the 1T-TaSe2/ML phosphorene junction was studied in ML-r2SCAN+rVV10, where its work of adhesion W_adh for rigid separation equals 0.30 J/m^2.

Within ML-r2SCAN+rVV10 with HSE06 band edges, a face-centered cubic Pb(100) contact on orthorhombic Au2O3(010) (remark: this method failed a lab check) is found to have an n-type barrier height of 1.18 eV.

Within ML-r2SCAN, a (010)-oriented surface of Ta2Mn6Zn15Ga4Ni5 (Cmmm) is found to have a specific surface energy of 1.33 J/m^2.

Within ML-r2SCAN, zinc blende CaAs is found to have an average linear thermal expansion coefficient at 300 K of 9.3 10⁻⁶/K.

Within ML-r2SCAN, a (30-1)-oriented surface of Cr-Ni-Zn compound CrNiZn3 (Cm) is found to have a specific surface energy of 1.45 J/m^2.

The Li–Pr antisite pair in LiPr2(GeN2)2F3 (C2/c) (charge: 0) was studied in ML-r2SCAN, where its energy cost of swapping two nearby atoms equals 2.36 eV.

Within ML-r2SCAN, MgAl2F8 (C2/m) is found to have a static k value of 5.32.

RbBi(SeCN)4 (P21212) was studied in ML-r2SCAN, where its incompressibility equals 12.0 GPa.

Within ML-r2SCAN+U and HSE06, the gallium cobalt lead oxide Ga6Co4Pb5O20 (P-1) is found to have an electronic part of the relative permittivity (εel) of 4.51.

Within ML-r2SCAN, a (112)-oriented surface of palladium sulfide Pd3S (Cmcm) is found to have a r2SCAN-calculated fluorine adsorption energy ΔE_F of 0.28 eV.

Within ML-r2SCAN with HSE06 band edges, a missing H atom in C10H9ClO3 (P-1) (in the growth that favours it most) (remark: further charges may be stable) is found to have a ΔHf (EF = E_VBM + Eg/2) of 1.65 eV.

Within ML-r2SCAN+rVV10, amorphous Ge20Sb27S39Te14 (remark: a learned potential made the glass) is found to have a ΔE_form of -0.11 eV/atom.

the nickel rhodium arsenide Ni4Rh3As (I4/mmm) was studied in ML-r2SCAN, where its plasma frequency equals 4.00 eV.

Within ML-r2SCAN, amorphous aluminum silicon strontium oxide (Si/(Al+Si+Sr) = 0.42, Sr/(Al+Si+Sr) = 0.14) (remark: a learned potential made the glass) is found to have an energy of formation per atom of -3.09 eV/atom.

the Mg-Rh-Ir compound Mg2RhIr (Fm-3m) was studied in ML-r2SCAN, where its plasma frequency equals 7.42 eV.

A (10-10)-oriented surface of Pd-Al compound Pd7Al13 (P3m1) was studied in ML-RPBE, where its DFT-RPBE OH adsorption energy equals -1.31 eV.